At the ML-r2SCAN level, RaBi2O6 (P-31m) shows a predicted fundamental gap including spin–orbit effects of 1.79 eV.
At the ML-r2SCAN level, N16H6O10Ti2 (I4122) shows a r2SCAN gap without SOC of 1.71 eV.